# Predictions of a model fitted to DFT

crystal, symmetry, theory, vibrational free energy F_vib at T = 100 K [meV per atom]
HoScO3, Pnma, ML-r2SCAN meta-GGA, 60.4
Rb2Ce3Hf9NiF21, "Fm-3m, No. 225", ML-r²SCAN+U, 36.3
V3Mo2Au, P4/mmm, ML-r2SCAN meta-GGA, 30.8
KMgBe3F9, P-6c2, ML-r2SCAN meta-GGA, 71.0
Pt2SnBi3, "Pm, No. 6", ML-r2SCAN meta-GGA, 9.0
C13H13BrO3, "Cc, No. 9", ML-r2SCAN meta-GGA, 205.2
Co6BTe6Pb2C2, "Cmcm, No. 63", ML-r2SCAN meta-GGA, 34.7
RbHf2(PO4)3, "P-1, No. 2", ML-r2SCAN meta-GGA, 85.5
Zn2TeSe, "Pmn2_1, No. 31", ML-r²SCAN+rVV10, 19.9
Er2CaTe4, "Fd-3m, No. 227", ML-r²SCAN+rVV10, 10.0
La3Si6As11, "P4bm, No. 100", ML-r2SCAN meta-GGA, 32.8
Mg(N3)Cl, "P2_1/m, No. 11", ML-r2SCAN meta-GGA, 89.6
Sr2Ac3YTe6O2, "P1, No. 1", ML-r2SCAN meta-GGA, 15.4
MnMgTeO6, P42nm, ML-r²SCAN+U, 79.5
GaSiSb, "Imm2, No. 44", ML-r²SCAN+rVV10, 32.8
ZrH2S, "R3m, No. 160", ML-r2SCAN meta-GGA, 123.3